Rough figures, taken from calculations and perturbed at random

approximate HSE06 predicts that the Al_Zr-Y_Hf complex in HfZrO4 (Pc) (an ordered alloy) has a fixed-charge binding energy for Al_Zr(-1) + Y_Hf(-1) → Al_Zr–Y_Hf(-2) of 0.16 eV.
approximate HSE06 predicts that a complex of substitutional Ga on the Al sublattice and S on the N site in wurtzite AlN has a complex binding energy, Ga_Al(0) + S_N(0) → Ga_Al–S_N(0) of 0.45 eV.
approximate HSE06 gives Sb at a site normally held by Si adjacent to the C-on-Si substitution in diamond cubic Si (Fd-3m) a binding energy with pair and constituents neutral of 0.25 eV.
approximate HSE06 gives Te on the As sublattice directly beside a single H interstitial in ZB GaAs a binding energy when E_F lies at the conduction band's bottom of 0.73 eV.